Calculated results with some random noise added

cubic ZnS, nearest-neighbor Ag_Zn–H_i pair by approximate HSE06 → transition level above valence band (0/-2) 2.47 eV
α-quartz SiO2 (space group P3221), C on O's site next to interstitial H by approximate HSE06 → transition level above valence band (0/-1) 5.09 eV
beta-Si3N4, nearest-neighbor Mg_Si–H_i pair by approximate HSE06 → binding energy (positive if they attract) (Fermi level at mid-gap) 1.8 eV
wurtzite GaN (space group P63mc), C on N's site next to C on N's site by approximate HSE06 → binding energy (positive if they attract) (C_N(-1) + C_N(0) → C_N–C_N(-1)) 0.57 eV